Approximate values from a learned model (not first-principles results)

We ran ML-r2SCAN+rVV10 with HSE06 band edges on rhombohedral Bi₂Te₃ (0001) on orthorhombic PdF₄ (100), fit 2 and found that its band offset VBM(film) − VBM(substrate) is 1.98 eV. When a Ba substitutional on K (Ba_K) in K₄CdSbAs (R3m, no. 160) is calculated with ML-HSE06 (remark: further charges may be stable), the (+/0) thermodynamic transition level above the valence band edge is 1.21 eV. We ran ML-r2SCAN+U and HSE06 on La₃ScW₄O₁₄ (P1̄, no. 2) and found that its ion-clamped dielectric constant is 5.55. We ran ML-r2SCAN+rVV10 on melt-quenched amorphous Lu₂O₃-Bi₂O₃-TiO₂ (26.7 mol% Bi₂O₃ and 9.5 mol% TiO₂, balance Lu₂O₃) (remark: a learned potential made the glass) and found that its energy of formation ΔE_f is -3.05 eV/atom. When Nb₇Sb₁₄Se₁₂ (P1̄, no. 2) is calculated with ML-r²SCAN, the elastic shear modulus is 30.7 GPa. When Zn₂₇O₂₆Se (F4̄3m, no. 216) is calculated with ML-HSE06, the estimated band-gap energy is 2.13 eV. When an isolated La solute atom in Hf (P6₃/mmc, no. 194) is calculated with ML-r²SCAN, the enthalpy of solution from the pure element is 1.15 eV. When Au vacancy in Ca3Au3Sb4 (I-43d) is calculated with ML-r2SCAN with HSE06 band edges (remark: further charges may be stable), the (0/-) thermodynamic transition level above the valence band edge is 0.00 eV. We ran ML-r2SCAN with HSE06's shift on melt-quenched amorphous Ga₂O₃-ZnO (43.9 mol% Ga₂O₃, balance ZnO) (remark: a learned potential made the glass; this method failed a lab check) and found that its estimated band gap energy by the Tauc method is 2.87 eV. When the (011̄2) surface of CsScMo₂O₈ (P3̄m1, no. 164) is calculated with an ML model of the study of adsorption in HSE06 (starting from r2SCAN's structures), the H adsorption energy (HSE06) is 0.67 eV. When an isolated S solute atom in W (Im3̄m, no. 229) is calculated with ML-r²SCAN, the enthalpy of solution from the pure element is 2.77 eV. When amorphous Cu57La30Ti13 oxide is calculated with ML-r2SCAN with HSE06's shift (remark: a learned potential made the glass; this method failed a lab check), the estimated band gap energy by the Tauc method is 3.80 eV. When ZnMnTeO₆ (P3̄1c, no. 163) is calculated with ML-r2SCAN+U and HSE06, the total (electronic + ionic) dielectric constant is 13.7. When a neutral Hf vacancy (V_Hf) in Hf₅Zn₁₂Fe₃₀Ge₁₈ (P4/nmm, no. 129) (Hf-rich conditions) is calculated with ML-r²SCAN, the E_f is 2.24 eV. We ran ML-HSE06+SOC on the junction between Si₀.₅₆₂₅Ge₀.₃₁₂₅Sn₀.₁₂₅ and Ge₁₋ₓSnₓ (x = 0.0625) on a (110) Ge substrate (remark: this method failed a lab check) and found that its band offset CBM(second layer) − CBM(first layer) is 0.08 eV. When the junction between GaAs₁₋ₓSbₓ (x = 0.3125) and ZnS₁₋ₓSeₓ (x = 0.5625) on a (001) ZnSe substrate is calculated with ML-HSE06+SOC (remark: this method failed a lab check), the band offset CBM(second layer) − CBM(first layer) is 0.10 eV. When MnIr₆Ga₅ (Cmmm, no. 65) is calculated with ML-r²SCAN, the elastic shear modulus is 95 GPa. We ran ML-r2SCAN, from the Fermi surface on PmMgGe (I4/mmm, no. 139) and found that its mean plasma frequency is 2.71 eV. We ran ML-r2SCAN+rVV10 on Be₅Cd₅Sn₆Ge₄As₁₀ (R3, no. 146) and found that its estimated band-gap energy is 0.33 eV. When MnSc₅Nb₆O₂₄ (P1̄, no. 2) is calculated with ML-r²SCAN, the hole mass is 19.9 m0. We ran an ML model of the study of adsorption in HSE06 (starting from r2SCAN's structures) on the (331) surface of Cd₃MnSe₄ (P4̄3m, no. 215) and found that its ΔE_ads(CO) at the HSE06 level is -0.26 eV. We ran ML-r²SCAN on Co₃Cd on a HfO₂ substrate (remark: a learned potential made the glass; this method failed a lab check) and found that its gate electrode EWF is 3.89 eV. We ran ML-r²SCAN on the (212) surface of PaIrGa₃ (Pnma, no. 62) and found that its E_vac − E_F is 3.98 eV. When amorphous Hf30Nb28La21Zn21 oxide is calculated with ML-r2SCAN with HSE06's shift (remark: a learned potential made the glass; this method failed a lab check), the estimated band gap energy by the Tauc method is 4.49 eV.